Surrogate-model predictions

1. beta-Ga2O3 (space group C2/m), As_O-Cl_O complex: ML-predicted HSE06 energy lowering upon pairing, As_O(0) + Cl_O(+1) → As_O–Cl_O(+1) 0.16 eV
2. polar orthorhombic HfO2, complex of S occupying one O site and Be at an interstitial site at nearest-neighbour separation: ML-estimated HSE06 complex binding energy, S_O(-1) + Be_i(-2) → S_O–Be_i(-3) 0.53 eV
3. tungstenite (WS2) (space group P63/mmc), Al_W substitution next to a Ba_W substitution: ML-predicted HSE06 energy gain upon Al_W(-2) + Ba_W(-1) → Al_W–Ba_W(-3) 0.63 eV
4. silicon, Sn on Si's site next to interstitial Mn: surrogate HSE06 neutral binding energy 0.1 eV
5. 4H-SiC, Mg substituting for Si directly beside F at an interstitial site: surrogate HSE06 fixed-charge binding energy for Mg_Si(-1) + F_i(+1) → Mg_Si–F_i(0) 2.03 eV
6. bulk hexagonal BN, Fe_B-Sc_B complex: ML-predicted HSE06 binding energy, neutral complex from neutral partners 0.4 eV
7. monoclinic ZrO2, 1NN complex of Sc at a site normally held by Zr with In substituting for Zr: ML-estimated HSE06 (remark: shallow levels aren't counted) ε(0/-2) referenced to the valence band edge 1.17 eV
8. CuAu-I ordered InGaAs2, nearest-neighbor pair of Y in place of one Ga atom and Hf replacing an In atom, an ordered alloy: ML-predicted HSE06 pair binding energy for a Fermi level at mid-gap 0.04 eV
9. hexagonal GaN, nearest-neighbor pair of Y in place of one Ga atom and Cd replacing a Ga atom: ML-HSE06 binding energy (positive if they attract) (Cd_Ga(-1) + Y_Ga(0) → Cd_Ga–Y_Ga(-1)) 0.01 eV
10. zircon-type HfSiO4, substitutional rhenium on the silicon sublattice next to scandium substituting for hafnium: ML-estimated HSE06 association energy for Re_Si(0) + Sc_Hf(-1) → Re_Si–Sc_Hf(-1) 0.22 eV
11. bixbyite In2O3 (space group Ia-3), Zr occupying one In site in the first coordination shell of one P atom in place of a host O atom: estimated HSE06 binding energy with pair and constituents neutral 0.9 eV
12. ZnS, substitutional Zr on the Zn sublattice diffusing with a Zn vacancy with charge 0, zinc-blende: surrogate r2SCAN migration barrier 1.57 eV
13. TiC (space group Fm-3m), N_Ti + V_Ti complex, rock-salt: ML-estimated r2SCAN migration barrier 5.46 eV
14. LaAlO3 (space group R-3c), migration of interstitial Sb, rhombohedral, charge +5: estimated HSE06 rate-limiting migration barrier 2.85 eV
15. hexagonal La2O3, complex of a C_O substitution and substitutional W on the La sublattice: estimated HSE06 binding energy of the complex formed via C_O(-1) + W_La(+1) → C_O–W_La(0) 2.03 eV
16. cuprite Cu2O, complex of Li on the Cu site and Mg in place of one Cu atom: surrogate HSE06 binding energy (attraction positive) for Li_Cu(0) + Mg_Cu(+1) → Li_Cu–Mg_Cu(+1) 0.31 eV